AcYMg4Zn12 in P-3; ML-r2SCAN meta-GGA; −ε1/ε2 at 633 nm 0.58
K2Ni2B12O21 in C2/c; ML-r2SCAN+U; energy difference from the first conduction band to the next with the same spin 0.00 eV
ZnBeS2 in Cm; ML-r2SCAN meta-GGA; maximum e31,f 0.081 C m⁻²
CrO(TeO4) in P-1; ML-r2SCAN meta-GGA; vibrational contribution to the free energy at 100 K 72.5 meV atom⁻¹